Formula; Space group; Method; Shear modulus [GPa]
AuPtSc2SiSb; R3m; ML-DFT (r2SCAN); 53